A fitted model's guesses for possibly hypothetical materials (not first-principles results):

formula; theory; remark; ΦBn [eV]
monolayer Sb2Te3 on Ta(111); ML-r²SCAN+rVV10 with HSE06 band edges; this method failed a lab check; 0.0